Formula	Space group	System	Method	Remark	Result
ordered GeSe$_{0.5}$S$_{0.5}$	P-1, no. 2	Se self-interstitial	ML-HSE06	further charges may be stable	transition level ε(0/+1) measured from the VBM 0.2 eV
NiZnZr$_2$O$_6$	Imm2, no. 44	-	ML-r²SCAN	-	ion-clamped dielectric constant (r²SCAN) 4.7
Ti$_3$ScC$_2$	P6$_3$/mmc, no. 194	-	ML-LDA	-	shear modulus μ 72 GPa
a-Nb$_{0.86}$P$_{0.07}$Ti$_{0.07}$O$_{2.465}$	-	-	ML-r2SCAN+rVV10	a learned potential made the glass	Young's modulus 65 GPa
CsVO$_3$	Cm, no. 8	vanadium self-interstitial	ML-DD-RSH-CAM	further charges may be stable	transition level ε(0/+1) measured from the VBM 4.0 eV
BaCu$_2$GeS$_4$	I-42m, no. 121	-	ML-r²SCAN	-	bulk modulus B 58 GPa
ordered Ba$_3$B$_3$Pb$_2$Br$_{0.5}$Cl$_{0.5}$O$_9$	R-3m, no. 166	-	ML-HSE06	-	estimated band-gap energy 4.4 eV
LaAl$_6$Te$_6$AuSe$_6$	R3, no. 146	Al-on-La antisite	ML-r2SCAN with HSE06 band edges	further charges may be stable	transition level ε(0/+1) measured from the VBM 0.3 eV